Approximate values from a learned model for possibly hypothetical materials (not first-principles results).

formula	space group	theory	predicted blueshift of the absorption onset from the bandgap [eV]
HgSnF4	C2/m	ML-r2SCAN shifted to the HSE06 gap + spin-orbit coupling	0.476